{"compound": "ZrFe2Si2", "space_group": "#139", "method": "ML-DFT (r2SCAN)", "remark": "without LO-TO splitting", "ω_max(Γ) [cm-1]": 461}
{"compound": "Y2MgO4", "space_group": "#138", "method": "ML-PBEsol+U", "remark": "without LO-TO splitting", "ω_max(Γ) [cm-1]": 698}